Machine-learning estimates, not calculations

| Formula | Method | Remark | Result |
|---|---|---|---|
| NbO(100) (Pm-3m) on top of BaTiO3(110) (P4mm) | ML-estimated r²SCAN+rVV10 | this method failed a lab check: work of separation | ideal work of separation (W_sep) 1.82 J/m² |
| MgAg(100) (Pm-3m) on top of MoP2(010) (Cmc21) | ML-estimated r²SCAN+rVV10 | - | ideal work of separation (W_sep) 2 J/m² |
| Pm-3m Sr3SnO(110) on P63/mcm Nb5N6(10-10) | ML-estimated r²SCAN+rVV10 | - | ideal work of separation (W_sep) 1.77 J/m² |
| Ag(111) (Fm-3m) on top of Ag3Sn(001) (Pmmn) | ML-estimated r²SCAN+rVV10 | - | ideal work of separation (W_sep) 1.98 J/m² |
| Ti2InN(0001) (P63/mmc) on top of SiS2(100) (Ibam) | ML-estimated r²SCAN+rVV10 | this method failed a lab check: work of separation | ideal work of separation (W_sep) 2.38 J/m² |
| Pm-3m ZrIr3(100) on I4/mmm TaNi2(001) | ML-estimated r²SCAN+rVV10 | - | ideal work of separation (W_sep) 5.28 J/m² |
| CdTe(110) (F-43m) on top of KNdTe2(10-14) (R-3m) | ML-estimated r²SCAN+rVV10 | - | ideal work of separation (W_sep) 0.4 J/m² |
| SrHg(110) (Pm-3m) on top of Co2MnSi(110) (Fm-3m) | ML-estimated r²SCAN+rVV10 | - | ideal work of separation (W_sep) 2.26 J/m² |
| F-43m AlP(111)B on F-43m GaAs(111)A | ML-estimated r²SCAN+rVV10 | - | ideal work of separation (W_sep) 2.68 J/m² |
| TmIn3(111) (Pm-3m) on top of BaTiSi3O9(0001) (P-6c2) | ML-estimated r²SCAN+rVV10 | this method failed a lab check: work of separation | ideal work of separation (W_sep) 1.91 J/m² |
| Fd-3m PrPt2(110) on P4/mmm NbRu(101) | ML-estimated r²SCAN+rVV10 | - | ideal work of separation (W_sep) 3.68 J/m² |
| YCu5(10-10) (P6/mmm) on top of ZnSiO3(110) (C2/c) | ML-estimated r²SCAN+rVV10 | this method failed a lab check: work of separation | ideal work of separation (W_sep) 2.15 J/m² |
| Fd-3m Y2Ti2O7(110) on Fm-3m Li2Se(110) | ML-estimated r²SCAN+rVV10 | - | ideal work of separation (W_sep) 0.68 J/m² |
| Ba(110) in contact with TaN-terminated Ta2N(11−21) | ML-estimated r²SCAN+rVV10 | this method has passed no lab check, and failed one on pairs that react | separation work 1.7 J/m² |
| Ir(100) (Fm-3m) on top of CoAl(110) (Pm-3m) | ML-estimated r²SCAN+rVV10 | - | ideal work of separation (W_sep) 5.52 J/m² |
| C2/m Ti8Se3(001) on P4/mmm FeNi(001) | ML-estimated r²SCAN+rVV10 | - | ideal work of separation (W_sep) 3.42 J/m² |
| Pt3Si(10-1) (C2/m) on top of BaAu2P4(001) (Fddd) | ML-estimated r²SCAN+rVV10 | this method failed a lab check: work of separation | ideal work of separation (W_sep) 1.91 J/m² |
| CoSn2(110) (I4/mcm) on top of Ta(110) (Im-3m) | ML-estimated r²SCAN+rVV10 | - | ideal work of separation (W_sep) 3.46 J/m² |
| LuS(100) (Fm-3m) on top of Ba4As2O(001) (I4/mmm) | ML-estimated r²SCAN+rVV10 | this method failed a lab check: work of separation | ideal work of separation (W_sep) 0.66 J/m² |
| ThTe(111) (Pm-3m) on top of Pd3Sn(111) (Pm-3m) | ML-estimated r²SCAN+rVV10 | - | ideal work of separation (W_sep) 2.91 J/m² |
| Fm-3m TiC(100) on P3121 IrGe4(10-11) | ML-estimated r²SCAN+rVV10 | - | ideal work of separation (W_sep) 2.18 J/m² |
| ZrGe(001) (Pnma) on top of Sm2O2S(0001) (P-3m1) | ML-estimated r²SCAN+rVV10 | this method failed a lab check: work of separation | ideal work of separation (W_sep) 1.63 J/m² |
| Fm-3m Al(111) on I4/mmm BaO2(001) | ML-estimated r²SCAN+rVV10 | this method failed a lab check: work of separation | ideal work of separation (W_sep) 3.29 J/m² |
| YB6(110) (Pm-3m) on top of SrZrO3(100) (Pm-3m) | ML-estimated r²SCAN+rVV10 | this method failed a lab check: work of separation | ideal work of separation (W_sep) 2.03 J/m² |